Na₂LuTi₂TaO₃F₁₂ [Cc] by ML-r²SCANh → ε(0) 11.7
non-crystalline Si–Y–Ca–O–N (27.1 at.% Si, 6.3 at.% Y, 5.9 at.% Ca, 43.1 at.% O and 17.6 at.% N) by ML-r²SCAN (remark: a learned potential made the glass) → ε(0) 9.1
TiMnScGa [F4̄3m] by ML-HSE → estimated band gap 0.00 eV
Sr2CuSeO6 [I4/m] by ML-r²SCAN+U (remark: without LO-TO splitting) → maximum zone-center phonon frequency (no LO-TO splitting) 728 1/cm